Machine-learning estimates, not calculations

| formula | theory | remark | work of separation W$_{sep}$ [J/m^2] |
|---|---|---|---|
| P4/mmm TiAl(001) on Pm-3m HoTl(110) | ML-estimated r2SCAN+rVV10 | - | 3.01 |
| P-3m1 HfS$_2$(0001)/P6$_3$/mmc YCuO$_2$(11-20) junction | ML-estimated r2SCAN+rVV10 | - | 0.59 |
| P6$_3$/mmc AuSn(0001)/Pna2$_1$ CdP$_2$(100) junction | ML-estimated r2SCAN+rVV10 | this method failed a lab check: work of separation | 1.21 |
| P-3m1 Sc2C(10-10) on Fm-3m NaCl(100) | ML-estimated r2SCAN+rVV10 | this method failed a lab check: work of separation | 0.53 |
| I4/mcm Ni$_2$B(101)/Amm2 BaTiO$_3$(100) junction | ML-estimated r2SCAN+rVV10 | this method failed a lab check: work of separation | 1.96 |
| Fm-3m PtIn2(111) on F-43m ZnTe(111)A | ML-estimated r2SCAN+rVV10 | this method failed a lab check: work of separation | 0.83 |
| P4/nmm LaCuOSe(101)/P3$_1$21 AlPO$_4$(0001) junction | ML-estimated r2SCAN+rVV10 | - | 1.04 |
| P-6m2 NbN(10-12)/Fm-3m Cu(100) junction | ML-estimated r2SCAN+rVV10 | - | 3.4 |
| P-6m2 WN(10-10) on I4mm Pb2ZrTiO6(110) [perovskite (100)] | ML-estimated r2SCAN+rVV10 | this method failed a lab check: work of separation | 1.63 |
| P-6m2 MoC(10-10) on Pmc21 ScAlN2(110) [wurtzite (10-10)] | ML-estimated r2SCAN+rVV10 | this method failed a lab check: work of separation | 1.98 |
| Pm-3m Ti$_3$AlN(100)/Fm-3m NaI(100) junction | ML-estimated r2SCAN+rVV10 | this method failed a lab check: work of separation | 0.41 |
| P-3m1 Sc2C(01-11) on I4/mcm Ni2B(101) | ML-estimated r2SCAN+rVV10 | - | 3.71 |
| P4/nmm HfSiS(001) on Pnma TiSi(110) | ML-estimated r2SCAN+rVV10 | - | 0.83 |
| Pm-3m FeCo(110)/Pnma SrZrO$_3$(010) junction | ML-estimated r2SCAN+rVV10 | this method failed a lab check: work of separation | 1.51 |
| P63/mmc Tc(0001) on Fm-3m RbBr(110) | ML-estimated r2SCAN+rVV10 | this method failed a lab check: work of separation | 0.55 |
| Pbcn V$_2$C(010)/P-4m2 InGaP$_2$(100) [zincblende (110)] junction | ML-estimated r2SCAN+rVV10 | this method failed a lab check: work of separation | 2.77 |
| I4$_1$md TaP(101)/F-43m ErNiSb(110) junction | ML-estimated r2SCAN+rVV10 | this method failed a lab check: work of separation | 2.62 |
| Fm-3m BaF$_2$(110)/Pm-3m BaZrO$_3$(100) junction | ML-estimated r2SCAN+rVV10 | - | 1.31 |
| P4/nmm NdOCl(001)/Pnnm InS(100) junction | ML-estimated r2SCAN+rVV10 | - | 0.3 |
| Fm-3m ZrN(100)/I4$_1$md NbP(103) junction | ML-estimated r2SCAN+rVV10 | - | 2.04 |
| Fdd2 Y3Ge5(001) on Pm-3m BaSnO3(100) | ML-estimated r2SCAN+rVV10 | this method failed a lab check: work of separation | 1.57 |
| P63/mmc Zr(10-11) on C2/c Pd5B2(100) | ML-estimated r2SCAN+rVV10 | - | 3.93 |
| Pm-3m YB$_6$(111)/Fd-3m Mg$_2$GeO$_4$(111) junction | ML-estimated r2SCAN+rVV10 | this method failed a lab check: work of separation | 2.16 |
| Pm-3m ThRh3(110) on Fm-3m Mg2Sn(111) | ML-estimated r2SCAN+rVV10 | this method failed a lab check: work of separation | 2.97 |